formula	space group	system	functional	result
PdInSb (palladium indium antimonide)	F-43m, cubic	(111) slab	ML-RPBE	RPBE adsorption energy of OH 0.25 eV
HfThTaN2	P3	(0001) surface	an ML model of the study of adsorption in HSE06 (starting from r²SCAN's structures)	hybrid-DFT (HSE06) adsorption energy for *F -2.85 eV